Estimates from a network trained on simulations for materials that may not exist (not calculations):

Crystal & Space group & Functional & Remark & Result \\
\hline
LaTiTaN4 & Pbca & ML-r2SCAN, quasi-harmonic to first order & - & mean linear thermal expansion at 300 K by r2SCAN 8.0 10⁻⁶/K \\
amorphous Si45Hf31Au24 oxynitride with 30% N & - & ML-r2SCAN with HSE06's shift & a learned potential made the glass; this method failed a lab check & predicted Tauc gap 3.70 eV \\